Estimated by a model fitted to DFT

[ML-estimated r2SCAN+rVV10] cubic BaS (100) with a cubic CoSi (110) overlayer (remark: this method failed a lab check: work of separation): W_sep = 0.71 J/m^2
[ML-estimated r2SCAN+rVV10] hexagonal SrPd5 (0001) with a cubic ScPt3 (100) overlayer: W_sep = 4.03 J/m^2
[ML-estimated r2SCAN+rVV10] Cmce Ga(111) on P63mc CdSe(0001)A (remark: this method failed a lab check: work of separation): W_sep = 0.77 J/m^2
[ML-estimated r2SCAN+rVV10] A15 W (110) with a rhombohedral Ni3S2 (21-31) overlayer: W_sep = 3.53 J/m^2
[ML-estimated r2SCAN+rVV10] orthorhombic CaSO4 (001) with a rhombohedral CuInO2 (11-20) overlayer: W_sep = 0.48 J/m^2
[ML-estimated r2SCAN+rVV10] rhombohedral NaN3 (01-12) with a tetragonal Mo2B (001) overlayer (remark: this method failed a lab check: work of separation): W_sep = 0.94 J/m^2
[ML-estimated r2SCAN+rVV10] orthorhombic Cr3C2 (001) with a D03 Fe3Si (100) overlayer: W_sep = 5.72 J/m^2
[ML-estimated r2SCAN+rVV10] P63/mmc TiSe(10-10) on Pm-3m TiRe(110): W_sep = 3.07 J/m^2